Estimates, from a fitted model

ML-estimated atomic volume [Å³ per atom]
LaSb4H4NO8F8: 13.24
Ti9Fe2Si8Ru18: 13.32
NaLiY1.5La0.5F8: 12.65
Ba2CeCl3H10O3: 14.13
Cr4GaC3 (#194): 9.94
BaVAgO4: 15.68
Cs3AgNb2Se12 (P21/c): 31.6
La7Rh0.9Ir2.1: 29.6
Fe3Rh5: 13.43
Sc0.4Zr0.6F3.3 (#221): 16.60
Cd2NbNi: 17.06
CaH18O10 (#130): 7.88
ScH10N2I5O (Pnma): 18.53
SrBiI4: 42.8
MnCu3S4: 18.10
LiCuCO3F: 10.19